ML-r²SCAN+rVV10 gives Pm-3m RbHgF3(110) on R-3m Sb2Te3(0001) an interface dipole potential of 0.61 eV.